ML estimates for real and hypothetical materials (not first-principles results)

compound & space group & theory & result \\
\hline
Br6FrSnV & P312 & ML-r2SCAN+U+rVV10 & m_h (∥ ab) 4.1 m₀ \\
Ba2CaGeN & P4/mmm & ML-r2SCAN+rVV10 & elastic tensor component C12 26 GPa \\